Surrogate-model predictions

Crystal  Space group  System  Functional  Remark  Result
zinc-blende BAs  -  Al substituting for B next to Ni on the B sublattice  estimated HSE06  shallow levels aren't counted  depth of the +1/0 level below the CBM 1.61 eV
4H-silicon carbide  -  vanadium in an interstitial position next to a Sc-on-Si substitution  ML-estimated HSE06  shallow levels aren't counted  double donor level (2+/+) below E_c 2.1 eV
silicon  -  Pt_Si-N_i pair  ML-predicted HSE06  shallow levels aren't counted  charge transition level (+1/0) below the conduction band minimum 0.8 eV
sinoite (Si2N2O)  -  I_N substitutional defect immediately neighbouring O substituting for N  surrogate HSE06  shallow levels aren't counted  +1/-1 transition level relative to the CBM (downward) 2.3 eV
2H-AlN  -  Ca_Al-Fe_Al complex  estimated HSE06  shallow levels aren't counted  CBM-referenced depth of ε(0/-1) 4.29 eV
zinc-blende GaAs  F-43m  nearest-neighbour pair of Nb occupying one Ga site and a vacancy left by a missing As atom  estimated HSE06  shallow levels aren't counted  +2/+1 thermodynamic level below the CBM 1.15 eV
quartz-type GeO2  -  single S atom replacing O paired with Ta on the Ge sublattice at nearest-neighbour distance  ML-predicted HSE06  shallow levels aren't counted  +1/0 thermodynamic level below the CBM 0.77 eV
HfZrO4  Pc  Sc-on-Zr substitution with Ta on the Hf sublattice as its nearest neighbour, an ordered alloy  ML-predicted HSE06  shallow levels aren't counted  CBM-referenced depth of ε(-1/-4) 0.35 eV
zinc-blende GaSb  -  zirconium atom occupying a gallium site next to a copper interstitial  ML-estimated HSE06  shallow levels aren't counted  charge transition level (+2/0) below the conduction band minimum 0.11 eV
monoclinic ZrO2  -  complex of Ba replacing a Zr atom and substitutional Cl on the O sublattice  surrogate HSE06  shallow levels aren't counted  CBM-referenced depth of ε(+3/+1) 4.46 eV
β-Ga2O3  -  As on the O sublattice as a nearest neighbour of one Mg atom in place of a host Ga atom  ML-HSE06  shallow levels aren't counted  energy of the +4/+2 transition below the conduction band bottom 2.65 eV
m-HfO2  -  W_Hf-Na_i complex  ML-predicted HSE06  shallow levels aren't counted  ε(0/-2) measured down from the conduction band edge 0.51 eV
rutile SnO2  P42/mnm  complex of substitutional C on the Sn site and the Mn interstitial at nearest-neighbour separation  ML-estimated HSE06  shallow levels aren't counted  E_C − ε(+4/+3) 2.24 eV
wurtzite BeO  P63mc  Li on the Be sublattice with Si on the Be sublattice as its nearest neighbour  ML-predicted HSE06  shallow levels aren't counted  -1/-3 thermodynamic level below the CBM 0.66 eV
diamond  -  Mn at an interstitial site paired with the Ge-on-C substitution at nearest-neighbour distance  ML-predicted HSE06  shallow levels aren't counted  ε(+1/0) measured down from the conduction band edge 1.39 eV
crystalline InGaZnO4, with Ga and Zn ordered in rows  -  Ag on Zn's site next to Hf on Zn's site  surrogate HSE06  shallow levels aren't counted  distance of the +2/+1 level below the conduction band 2.63 eV